Surrogate-model predictions

Compound, Functional, Remark, Work of separation [J m-2]
film of cubic titanium nitride (100) on tetragonal copper zinc germanium sulfide (110), estimated r²SCAN+rVV10, this method failed a lab check: work of separation, 0.77
film of trigonal lanthanum oxysulfide (0001) on tetragonal lithium hydroxide (001), estimated r²SCAN+rVV10, -, 0.72
calcium(001) coating on scandium disilicate (110), estimated r²SCAN+rVV10, this method failed a lab check: a work of adhesion's change between two substrates, 0.97
film of perovskite gadolinium scandate (001) on perovskite lanthanum rhodate (100), estimated r²SCAN+rVV10, -, 3.5